Surrogate-model predictions

| formula | space group | system | functional | result |
|---|---|---|---|---|
| cubic BAs | F-43m | Ba in place of one B atom next to substitutional Mn on the B sublattice | surrogate HSE06 | neutral binding energy 0.36 eV |
| polar orthorhombic HfO2 | - | C on the Hf site paired with I substituting for O | ML-HSE06 | fixed-charge binding energy for C_Hf(-4) + I_O(+1) → C_Hf–I_O(-3) 3.3 eV |
| 4H-SiC | P63mc | V_C defect as a nearest neighbour of the Pt_Si substitutional defect | estimated HSE06 | binding energy (positive if they attract) (Pt_Si(-1) + v_C(+2) → Pt_Si–v_C(+1)) 2.99 eV |
| wurtzite AlN | - | Fe occupying one Al site paired with one Ag atom in place of a host Al atom at nearest-neighbour distance | ML-predicted HSE06 | binding energy with the Fermi level at mid-gap 0.22 eV |
| beta-Ga2O3 | C2/m | one O atom in an interstitial position immediately neighbouring an extra Be atom between lattice sites | ML-HSE06 | complex binding energy with E_F at the host's own trapped hole's level -0.86 eV |
| wurtzite GaN | - | Cl_N-Si_N pair | ML-estimated HSE06 | binding energy for E_F pinned at the valence band's top -1.17 eV |
| zinc-blende GaAs | - | Cl occupying one As site and Mn at a site normally held by Ga side by side | ML-estimated HSE06 | charge-neutral pair binding energy 1.72 eV |
| cuprite Cu2O | - | Li-on-Cu substitution in the first coordination shell of the N-on-O substitution | surrogate HSE06 | binding energy in the neutral charge state 0.13 eV |
| orthorhombic Si2N2O | - | nearest-neighbor pair of a sodium interstitial and barium replacing a silicon atom | ML-predicted HSE06 | binding energy (positive if they attract) (Ba_Si(0) + Na_i(+1) → Ba_Si–Na_i(+1)) 1 eV |
| α-quartz SiO2 | P3221 | single Na interstitial adjacent to the As_Si substitutional defect | estimated HSE06 | binding energy (positive if they attract) (Fermi level at the valence band's top) -1.27 eV |
| cubic BN | - | yttrium replacing a boron atom beside indium in place of one boron atom | ML-predicted HSE06 | reaction energy gain for In_B(0) + Y_B(+1) → In_B–Y_B(+1) 0.41 eV |
| C | Fd-3m | complex of N at a C site and Sc in place of one C atom | ML-predicted HSE06 | E_B (neutral) 5.29 eV |